Neural-network predictions for real and hypothetical materials.

| Crystal | Symmetry | Theory | Result |
|---|---|---|---|
| BaIrCuZn | R3m | ML-r2SCAN | ε_2 at 0.75 eV excluding the intraband (Drude) term 26.5 |
| Ce₁₉U₃Pb₂O₅₁ | Cmce | ML-r2SCAN | estimated lowest direct energy gap with spin–orbit effects 1.59 eV |
| CsTmO₂ | Pc | ML-r2SCAN shifted to the HSE06 gap | RI at 589 nm (along c) 1.85 |
| ScMg2Ga | Cmcm | ML-r2SCAN | elastic constant C44 43.0 GPa |